{"formula": "Ni6CaSi4", "sg": "P-6m2", "xc": "ML-r²SCAN", "elastic constant (C12) [GPa]": 128}
{"formula": "Ir4Tl5Mg4Ca7C2", "sg": "C2/m", "xc": "ML-r²SCAN", "elastic constant (C12) [GPa]": 35}
{"formula": "C9H8KN5O3Se2", "sg": "P2_1", "xc": "ML-r²SCAN+rVV10", "elastic constant (C12) [GPa]": 10}
{"formula": "Nb5Ni4Sb4", "sg": "Cm", "xc": "ML-r²SCAN", "elastic constant (C12) [GPa]": 114}